Surrogate-model predictions

At the surrogate r2SCAN+rVV10 level, an orthorhombic La3TaO7(001)/tetragonal BaCu2O2(001) stack shows an interface separation energy of 1.26 J/m^2. At the surrogate r2SCAN+rVV10 level, a cubic iron(110)/cubic ZrRu(111) stack shows an interface separation energy of 4.13 J/m^2. According to surrogate r2SCAN+rVV10, I4/mcm W5Si3(110) on C2/m NbSb2(10-1) has an interface separation energy of 2.28 J/m^2. According to surrogate r2SCAN+rVV10, Ccce AuSn4(110) on P63/mmc La(0001) has an interface separation energy of 2.68 J/m^2. At the surrogate r2SCAN+rVV10 level, a hexagonal zirconium diboride (10-11)/orthorhombic palladium monogermanide (011) stack shows an interface separation energy of 2.39 J/m^2. At the surrogate r2SCAN+rVV10 level, a hexagonal beryllium(10-10)/rock-salt lutetium nitride (100) stack (remark: this method failed a lab check: work of separation) shows an interface separation energy of 1.72 J/m^2. According to surrogate r2SCAN+rVV10, P21/c Ca3WO6(001) on F-43m ZnSe(110) has an interface separation energy of 1 J/m^2. At the surrogate r2SCAN+rVV10 level, a cubic MgPd(100)/hexagonal zirconium(0001) stack shows an interface separation energy of 3.81 J/m^2. At the surrogate r2SCAN+rVV10 level, a hexagonal SrAg5(0001)/rhombohedral PdCoO2(0001) stack shows an interface separation energy of 3.48 J/m^2. According to surrogate r2SCAN+rVV10, a cubic LaZn(110)/cubic lithium telluride (110) stack (remark: this method failed a lab check: work of separation) has an interface separation energy of 0.78 J/m^2. At the surrogate r2SCAN+rVV10 level, a tetragonal VNi3(112)/fcc cobalt(100) stack shows an interface separation energy of 4.84 J/m^2. At the surrogate r2SCAN+rVV10 level, a rutile cobalt(II) fluoride (110)/cubic thallium bromide (110) stack shows an interface separation energy of 0.42 J/m^2.